# Values estimated by a neural network

- rhombohedral TiSiRu2 (R3m, rhombohedral): ML-HSE06 hybrid DFT predicted band gap 0.60 eV